# Surrogate-model predictions for materials that may not exist

When YCuSnTe2Se [P-1] is calculated with ML-r2SCAN+rVV10, the predicted band gap E$_g$ is 0.84 eV.
When Cr3RhAs4 [P63mc] is calculated with ML-r2SCAN meta-GGA, the predicted band gap E$_g$ is 0.00 eV.